A fitted model's guesses for known or invented materials (not first-principles results):

With ML-r2SCAN+rVV10 with HSE06 band edges, we obtain for the 1L-BiOBr/1T-TaS2 interface (remark: this method failed a lab check) an n-type barrier height of 0.4 eV.